Neural-network predictions for real and hypothetical materials (not calculations)

Calculations on a (111) slab of Cr₅Ge [P4/mmm] with ML-PBEsol yield a work function of 4.28 eV.
With ML-PBEsol, we obtain for Nb₂₁Zn₂SiNi₅B₈ [P4/mbm] a resistivity at 300 K of 96 μΩ cm.
With ML-r2SCAN, we obtain for a (010) slab of Ba₂Cu(BO₃)₂ [Aea2] an ionization potential of 4.09 eV.
Calculations on Mg(0001) bonded to SnO₂(100) with ML-r²SCAN+rVV10 (remark: this method failed a lab check) yield a work of separation of 3.33 J/m².
Calculations on dilute-limit Si incorporation in W [P6₃/mmc] with ML-r2SCAN yield a heat of solution from its element of 0.40 eV.
With ML-r2SCAN, we obtain for Ta3Ti on amorphous HfSiO4 (remark: a learned potential made the glass; this method failed a lab check) an effective work function of 4.06 eV.
With ML-r²SCAN+rVV10, we obtain for Rb₃Zn₂NpS₆ [C2/m] an electron effective mass of 5.7 m_e.
With ML-r²SCAN+rVV10, we obtain for In2SiTe4 [I-4] a mean lattice thermal conductivity with one isotope of each element at 300 K by the Boltzmann equation in r2SCAN of 1.90 W/(m K).
Calculations on CaHfFeAs₃ [C2/m] with ML-r2SCAN yield an estimated band gap of 0.00 eV.
Calculations on 47.9GeO₂–47.9SrO–4.2B₂O₃ glass (mol%) with ML-r²SCAN+rVV10 (remark: a learned potential made the glass) yield a Young's modulus of 58 GPa.
Calculations on a (201) slab of Ca₄P₂Se [Cmmm] with ML-RPBE yield an adsorption energy of H by RPBE of 0.40 eV.
With ML-r2SCAN, we obtain for the (0001) surface of SrRh2Sn [P63/mmc] an adsorption energy of H by r2SCAN of -0.77 eV.
Calculations on Mn₂SnO₄ [P4₃22] (at 300 K) with ML-r²SCAN+U yield an isotopically pure lattice thermal conductivity of 9.2 W/(m K).
Calculations on the In₀.₁₂₅Al₀.₆₂₅Ga₀.₂₅As–InₓGa₁₋ₓAs (x = 0.25) heterointerface, (001) orientation, at the in-plane lattice constant of GaAs with ML-HSE06 + spin-orbit coupling (remark: this method failed a lab check) yield a hole barrier from the first layer into the second of -0.40 eV.
With an ML model of the study of adsorption in HSE06 (starting from r²SCAN's structures), we obtain for a (011̄1) slab of SrP₂ [P3̄m1] an adsorption energy of S by HSE06 of -0.99 eV.
With ML-r²SCAN with HSE06 band edges, we obtain for the point defect Vac_Se in Y₂Se₃SF₂ [P1̄] (in the growth that favours it most) (remark: further charges may be stable) a formation energy with Fermi level in mid gap of 0.50 eV.